Surrogate-model predictions

| formula | case | theory | charge-conserving binding energy for C_Hf(-4) + Sn_Hf(-2) → C_Hf–Sn_Hf(-6) [eV] |
|---|---|---|---|
| monoclinic HfO2 | C_Hf-Sn_Hf complex | estimated HSE06 | -0.37 |